Machine-learning estimates, not calculations

{"formula": "HfO2", "sg": "Pca21", "case": "one O atom in an interstitial position and the Lu-on-Hf substitution on neighbouring sites", "xc": "ML-estimated HSE06", "remark": "shallow levels aren't counted", "transition level below conduction band (-1/-3) [eV]": 3.61}
{"formula": "HfZrO4", "sg": "Pc", "case": "one Al atom in place of a host Zr atom immediately neighbouring As at a site normally held by O, an ordered alloy", "xc": "ML-HSE06", "remark": "shallow levels aren't counted", "energy of the 0/-2 transition below the conduction band bottom [eV]": 2.64}